Machine-learning estimates, not calculations

When tetragonal GeO2(100) on top of orthorhombic BiF3(100) is calculated with ML-estimated r2SCAN+rVV10, the work of separation is 0.9 J/m².
When a film of Be(0001) on VB(111) is calculated with ML-estimated r2SCAN+rVV10 (remark: this method has passed no lab check, and failed one on pairs that react), the work of separation is 4.3 J/m².
We ran ML-estimated r2SCAN+rVV10 on Pm-3m Ti3AlN(100) on P4/nmm AgLaOS(102) (remark: this method failed a lab check: work of separation) and found that its work of separation is 2.1 J/m².
When tetragonal Hf5Te4(110) on top of monoclinic TaSb2(20-1) is calculated with ML-estimated r2SCAN+rVV10, the work of separation is 1.6 J/m².
When hexagonal MoP(0001) on top of W(100) [Im-3m] is calculated with ML-estimated r2SCAN+rVV10, the work of separation is 5.8 J/m².
We ran ML-estimated r2SCAN+rVV10 on W(100) [Im-3m] on top of hexagonal Tm(10-10) and found that its work of separation is 3.9 J/m².
We ran ML-estimated r2SCAN+rVV10 on hexagonal Os(0001) on top of cubic PdCu3(100) and found that its work of separation is 4.2 J/m².
When hexagonal Hf(0001) on top of cubic NbIr3(110) is calculated with ML-estimated r2SCAN+rVV10, the work of separation is 6.5 J/m².
When cubic SrF2(110) on top of cubic NaCl(100) is calculated with ML-estimated r2SCAN+rVV10, the work of separation is 0.6 J/m².
When orthorhombic CoB(210) on top of orthorhombic Sb2S3(101) is calculated with ML-estimated r2SCAN+rVV10 (remark: this method failed a lab check: work of separation), the work of separation is 1.4 J/m².
When hexagonal WB2(0001) on top of orthorhombic Co2Si(100) is calculated with ML-estimated r2SCAN+rVV10, the work of separation is 5.5 J/m².
When orthorhombic Pt2Ge3(001) on top of cubic RbAu(110) is calculated with ML-estimated r2SCAN+rVV10 (remark: this method failed a lab check: work of separation), the work of separation is 1.1 J/m².
We ran ML-estimated r2SCAN+rVV10 on cubic Ba3SnO(110) on top of cubic LiBr(110) (remark: this method failed a lab check: work of separation) and found that its work of separation is 0.4 J/m².
When cubic Au(100) on top of trigonal SrZn2P2(0001) is calculated with ML-estimated r2SCAN+rVV10 (remark: this method failed a lab check: work of separation), the work of separation is 1.5 J/m².
We ran ML-estimated r2SCAN+rVV10 on cubic Ti3AlN(110) on top of orthorhombic PtSi(101) and found that its work of separation is 4 J/m².
We ran ML-estimated r2SCAN+rVV10 on P63/mmc Hf2S(0001) on Pm-3m YZn(100) and found that its work of separation is 3.2 J/m².